Estimated by a model fitted to DFT

| Crystal | Space group | Case | Method | Remark | Result |
|---|---|---|---|---|---|
| rock-salt MgO | - | 1NN complex of Zn occupying one Mg site with Na on the Mg sublattice | estimated HSE06 | shallow levels aren't counted | transition level above valence band (0/-1) 1.44 eV |
| HfZrO4 | Pc | Be-on-Zr substitution and Mg at a site normally held by Zr on neighbouring sites, an ordered alloy | estimated HSE06 | shallow levels aren't counted | +1/0 thermodynamic level (from VBM) 0.69 eV |
| m-HfO2 | - | single Cu interstitial in the first coordination shell of one P atom in place of a host Hf atom | ML-estimated HSE06 | shallow levels aren't counted | 0/-2 thermodynamic level (from VBM) 4.61 eV |
| beta-Ga2O3 | C2/m | Be on the Ga site paired with an extra, interstitial F atom | surrogate HSE06 | shallow levels aren't counted | location of ε(0/-1) above the valence band edge 1.57 eV |
| 3C-SiC | F-43m | Zr-on-C substitution immediately neighbouring Li at an interstitial site | surrogate HSE06 | shallow levels aren't counted | transition level above valence band (+2/+1) 0.85 eV |
| cubic diamond (C) | - | one Ru atom in place of a host C atom immediately neighbouring Sb at a site normally held by C | ML-predicted HSE06 | shallow levels aren't counted | location of ε(+2/+1) above the valence band edge 1.7 eV |
| rutile SnO2 | - | Al on Sn's site next to Lu on Sn's site | ML-estimated HSE06 | shallow levels aren't counted | transition level above valence band (+1/0) 0.36 eV |
| zinc-blende BAs | - | first-neighbour pair formed by one Si atom in place of a host As atom and substitutional Al on the B site | estimated HSE06 | shallow levels aren't counted | 0/-1 thermodynamic level (from VBM) 0.2 eV |
| Si | - | interstitial C atom next to an interstitial vanadium atom | estimated DFT-HSE06 | shallow levels aren't counted | trap level E_t − E_v (+/0) 0.77 eV |
| w-AlN | - | Mn on Al's site next to W on Al's site | surrogate HSE06 | shallow levels aren't counted | transition level for +3/+2 relative to the VBM 0.8 eV |
| rhombohedral LaAlO3 | R-3c | Be on La's site next to Si on O's site | ML-estimated HSE06 | shallow levels aren't counted | ε(-1/-2) referenced to the valence band edge 3.61 eV |
| θ-Al2O3 | - | Ga_Al-Ti_Al complex | ML-predicted HSE06 | shallow levels aren't counted | transition level above valence band (0/-1) 5.69 eV |